The numbers that follow are not calculations or measurements: all are machine-learned estimates of what the specified method would give. Some random noise has been added.

Question: For an interface between ScSi and Ge(110) containing the Al_i defect (remark: an idealized interface), what is the segregation energy (dopant energy at the best interface site minus that inside the semiconductor) in ML-estimated r2SCAN? Answer: about -3.1 eV.
This section concerns the Pd interstitial in the interfacial region of IrSi/SiGe(110) (remark: an idealized interface), whose dopant segregation energy in ML-estimated r2SCAN is -0.8 eV.
Checked the ML-estimated r2SCAN segregation energy per atom (most stable interface position minus a position inside the semiconductor) for the Au interstitial at the junction of Yb3Ge5 (AlB2 type with ordered vacancies) and SiGe(001) (remark: an idealized interface) and got about -3.9 eV.
The value we adopt for the ML-estimated r2SCAN segregation energy (minimum dopant energy over interface sites minus its energy within the semiconductor) of RhSi on SiGe(001) with interstitial Cl at the interface (remark: an idealized interface) is about -2.4 eV.
We report the ML-estimated r2SCAN interface segregation energy for the W_i defect at the interface of ScNiGa2 on Si(001) (remark: an idealized interface) as -2.5 eV.
Within ML-estimated r2SCAN, the segregation energy (negative when the best interface site is more stable than a site inside the semiconductor) for Zn occupying one Si site at an interface site in the ScNi2Ga/Si(110) stack (remark: an idealized interface) comes to -1.55 eV.
System: Mg substituting for Si at the interface of Si(110) with an overlayer of WN (remark: an idealized interface); functional: ML-estimated r2SCAN; solute segregation energy (energy with the dopant at its preferred interface site less that with it in the semiconductor): -3.6 eV.
For a system consisting of one Fe atom in an interstitial position at the buried interface of VRh3-covered Si(111) (remark: an idealized interface), the ML-estimated r2SCAN segregation energy per atom (most stable interface position minus a position inside the semiconductor) is about -1.96 eV.
The ML-estimated r2SCAN value of the dopant segregation energy for F at an interstitial site at the buried interface of Y2In-covered Si(111) (remark: an idealized interface) is -4.25 eV.
For In on the Si sublattice at the amorphous B0.9Hf0.1O1.55/Si(001) interface (remark: an idealized interface; a learned potential made the glass), the interfacial segregation energy (energy at the preferred interface site, taking the semiconductor interior as zero) expected from ML-estimated r2SCAN is about -0.03 eV.
For a system consisting of one Pt atom in an interstitial position at the plane of contact between V3Ge and Si(001) (remark: an idealized interface), the ML-estimated r2SCAN dopant segregation energy (positive if the dopant prefers the semiconductor interior to every interface site) is -2.04 eV.
Within the ML-estimated r2SCAN approximation, the energy of segregation (dopant at the optimal interface site minus dopant in the semiconductor) for the H interstitial at the Ge(001) face beneath a layer of ScCu2Ga (remark: an idealized interface) takes the value -1.3 eV.
The ML-estimated r2SCAN prediction for the segregation energy per dopant atom of the Sr5Ge3/SiGe(001) interface with an extra Fe atom between lattice sites (remark: an idealized interface) is about -0.9 eV.
[ML-estimated r2SCAN] The dopant segregation energy (best interface site relative to the semiconductor interior, negative if the interface is preferred) for the Ni_i defect at the interface of Pt2Sn3 (relaxed from COD 1522860) on Si(001) (remark: an idealized interface) is -1.4 eV.
For an interstitial Fe atom at the plane of contact between Ag (fcc) and Ge(111) (remark: an idealized interface), the ML-estimated r2SCAN interfacial segregation energy is -1.28 eV.
